Mn₂LiP₅O₁₆ (P-1, No. 2) by ML-r²SCAN+U -> valence-band hole effective mass 9.5 mₑ
Ra₃BO₃As (P6₃/mmc, No. 194) by ML-DFT (r2SCAN) -> valence-band hole effective mass 0.84 mₑ
Te3U(PO4)6 (P1) by ML-r²SCAN+U -> valence-band hole effective mass 15.6 mₑ
C₄H₁₀N₄Si (P-1, No. 2) by ML-r²SCAN+rVV10 -> valence-band hole effective mass 6.7 mₑ
Sn₂ZnMgCa₂F₁₂ (P1, No. 1) by ML-r²SCAN+rVV10 -> valence-band hole effective mass 3.5 mₑ
Tl2TeI2Br4 (I4/m) by ML-r²SCAN+rVV10 -> valence-band hole effective mass 1.49 mₑ
Tl₃Cu₆P₄Au₃S₁₂ (C2, No. 5) by ML-r²SCAN+rVV10 -> valence-band hole effective mass 1.38 mₑ
RuCs₂F₆ (C2/m, No. 12) by ML-DFT (r2SCAN) -> valence-band hole effective mass 39 mₑ
LiCa2C2O8 (Pca21) by ML-DFT (r2SCAN) -> valence-band hole effective mass 12.0 mₑ
P6H18I6N2Pb (P21/c) by ML-r²SCAN+rVV10 -> valence-band hole effective mass 0.59 mₑ
Sr2Sn2Te2SO (P-1) by ML-r²SCAN+rVV10 -> valence-band hole effective mass 0.42 mₑ
La₃NS₃ (Pnma, No. 62) by ML-r²SCAN, without spin-orbit coupling, averaged at 300 K -> average effective mass of holes 2.17 mₑ
TiAu₁₂O₂₀ (I23, No. 197) by ML-r²SCAN, averaged at 300 K, over all directions -> average effective mass of holes 3.01 mₑ
Ag₆Cd₂ZnTi₃S₁₂ (P1, No. 1) by ML-r²SCAN+rVV10 -> valence-band hole effective mass 1.78 mₑ
VNb₃O₆ (P6₃22, No. 182) by ML-hybrid DFT (HSE06) -> valence-band hole effective mass 0.97 mₑ
Cs3ZrAg3Br8 (Cc) by ML-r²SCAN+rVV10 -> valence-band hole effective mass 2.46 mₑ